According to ML-r²SCAN with HSE06's shift, Ag50As40Si10 glass (remark: a learned potential made the glass; this method failed a lab check) has an estimated Tauc optical gap of 0.9 eV. At the ML-r²SCAN with HSE06's shift level, amorphous Sb7In93 (remark: a learned potential made the glass; this method failed a lab check) shows an estimated Tauc optical gap of 0.9 eV. At the ML-r²SCAN with HSE06's shift level, amorphous Si79Y21 oxynitride with 49% N (remark: a learned potential made the glass; this method failed a lab check) shows an estimated Tauc optical gap of 4.7 eV. At the ML-r²SCAN with HSE06's shift level, Ta2O5-BaO-Nb2O5 glass (molar ratio 86:13.1:0.9) (remark: a learned potential made the glass; this method failed a lab check) shows an estimated Tauc optical gap of 4.7 eV. At the ML-r²SCAN with HSE06's shift level, amorphous Si30Ti15Se55 (remark: a learned potential made the glass; this method failed a lab check) shows an estimated Tauc optical gap of 1.8 eV. At the ML-r²SCAN with HSE06's shift level, Sc2O3-TiO2-Ta2O5 glass (molar ratio 34.1:51.9:14.1) (remark: a learned potential made the glass; this method failed a lab check) shows an estimated Tauc optical gap of 4.4 eV. At the ML-r²SCAN with HSE06's shift level, Te93Sn7 glass (remark: a learned potential made the glass; this method failed a lab check) shows an estimated Tauc optical gap of 0.3 eV. At the ML-r²SCAN with HSE06's shift level, amorphous Ti63S23Sn14 (remark: a learned potential made the glass; this method failed a lab check) shows an estimated Tauc optical gap of 2.7 eV. According to ML-r²SCAN with HSE06's shift, Se39S25Te19As17 glass (remark: a learned potential made the glass; this method failed a lab check) has an estimated Tauc optical gap of 1.2 eV. At the ML-r²SCAN with HSE06's shift level, SiO2-Bi2O3 glass (molar ratio 96.4:3.6) (remark: a learned potential made the glass; this method failed a lab check) shows an estimated Tauc optical gap of 5.8 eV. According to ML-r²SCAN with HSE06's shift, Si39Sb38Se23 glass (remark: a learned potential made the glass; this method failed a lab check) has an estimated Tauc optical gap of 0.7 eV. At the ML-r²SCAN with HSE06's shift level, amorphous Si61B31Ta8 oxide (remark: a learned potential made the glass; this method failed a lab check) shows an estimated Tauc optical gap of 6.1 eV. At the ML-r²SCAN with HSE06's shift level, Te49Se33Y18 glass (remark: a learned potential made the glass; this method failed a lab check) shows an estimated Tauc optical gap of 0.9 eV. According to ML-r²SCAN with HSE06's shift, B0.7Al0.3O0.66N0.56 glass (remark: a learned potential made the glass; this method failed a lab check) has an estimated Tauc optical gap of 5.0 eV. At the ML-r²SCAN with HSE06's shift level, Si0.81Al0.16Ca0.03O0.76N0.76 glass (remark: a learned potential made the glass; this method failed a lab check) shows an estimated Tauc optical gap of 5.2 eV. At the ML-r²SCAN with HSE06's shift level, SnO2-MgO-ZrO2-ZnO glass (molar ratio 51:25:14:10) (remark: a learned potential made the glass; this method failed a lab check) shows an estimated Tauc optical gap of 3.2 eV. At the ML-r²SCAN with HSE06's shift level, P2O5-SiO2 glass (molar ratio 83.5:16.5) (remark: a learned potential made the glass; this method failed a lab check) shows an estimated Tauc optical gap of 7.3 eV. At the ML-r²SCAN with HSE06's shift level, Zr39Te36Se25 glass (remark: a learned potential made the glass; this method failed a lab check) shows an estimated Tauc optical gap of 1.6 eV. According to ML-r²SCAN with HSE06's shift, amorphous Ta58Zr24Hf18 oxide (remark: a learned potential made the glass; this method failed a lab check) has an estimated Tauc optical gap of 4.8 eV. According to ML-r²SCAN with HSE06's shift, amorphous W84Al16 oxide (remark: a learned potential made the glass; this method failed a lab check) has an estimated Tauc optical gap of 4.1 eV. According to ML-r²SCAN with HSE06's shift, SiO2-Al2O3-GeO2-La2O3 glass (molar ratio 48.8:16.2:26.2:8.8) (remark: a learned potential made the glass; this method failed a lab check) has an estimated Tauc optical gap of 6.0 eV. At the ML-r²SCAN with HSE06's shift level, HfO2-K2O-Al2O3 glass (molar ratio 76.5:17.3:6.2) (remark: a learned potential made the glass; this method failed a lab check) shows an estimated Tauc optical gap of 5.5 eV. At the ML-r²SCAN with HSE06's shift level, amorphous Ca38Zr30Ti17Cr15 oxide (remark: a learned potential made the glass; this method failed a lab check) shows an estimated Tauc optical gap of 4.2 eV. At the ML-r²SCAN with HSE06's shift level, Y2O3-ZrO2-In2O3 glass (molar ratio 41.9:45:13.2) (remark: a learned potential made the glass; this method failed a lab check) shows an estimated Tauc optical gap of 4.8 eV.